Rough figures, taken from calculations and perturbed at random.

The entry for Sb for Si in plane 1 (site 2, with 2 Ge and 2 Si as neighbours) at a contact of amorphous Ti0.50(Si,Ge)0.50 on Si0.5Ge0.5, sample 11 records the approximate r²SCAN (VASP, relaxed, k points: 4, spin orbit: False) electron Schottky barrier shift ΔφBn as -0.48 eV.
For the Ev(In0.8125Ga0.1875As0.8125P0.1875) - Ev(InP) of In0.8125Ga0.1875As0.8125P0.1875/InP (substrate: InP(001)), approximate HSE06 + SOC yields about 0.56 eV.
For a N–Sn defect pair (N_As–Sn_Ga) in zinc-blende gallium monoarsenide (F-43m, no. 216), approximate HSE06 gives the (0/1-) charge transition level above the VBM as 0.88 eV.
The approximate HSE06 result for the E_seg (relative to bulk Si0.5Ge0.5) of Te replacing Ge or Si at the interface between Si0.5Ge0.5 and the Si(001) substrate (1.69×10¹⁴ atoms/cm²) (remark: the alloy is an ordered stand-in) is 0.0 eV.
